Crystal, Space group, System, Functional, WF [eV]
intermetallic Gd2Fe17, "R-3m, no. 166", (20-25)-oriented surface, ML-r2SCAN meta-GGA, 3.80
intermetallic NbNi2Ca2, "C2/c, no. 15", (101)-oriented surface, ML-r2SCAN meta-GGA, 3.11
RhIn6Ge2 (rhodium indium germanide), "P-62m, no. 189", (30-32)-oriented surface, ML-r2SCAN meta-GGA, 4.13
N5 Pt18 Ta3 U3 W9, "Fmmm, no. 69", (001)-oriented surface, ML-r2SCAN meta-GGA, 4.65
Ba3Cu2Bi, P-3m1, (01-11) surface, ML-r²SCAN+rVV10, 2.41
intermetallic LaCu7, "P-3m1, no. 164", (01-14)-oriented surface, ML-r²SCAN+rVV10, 3.63
Ti7MoN8, R3m, (0001) surface, ML-r2SCAN meta-GGA, 5.11
intermetallic Zn2Fe7Pd8, "I4/mmm, no. 139", (100)-oriented surface, ML-r2SCAN meta-GGA, 4.43
B3 C1 Cu6 N4, "P4/mbm, no. 127", (201)-oriented surface, ML-r²SCAN+rVV10, 4.87
intermetallic TiInPb, "Pnma, no. 62", (011)-oriented surface, ML-DFT (PBEsol), 4.09
HfTa2N (hafnium tantalum nitride), "P4/nmm, no. 129", (111)-oriented surface, ML-r2SCAN meta-GGA, 3.65
tantalum monoxide, "P-62m, no. 189", (20-21)-oriented surface, ML-r2SCAN meta-GGA, 3.85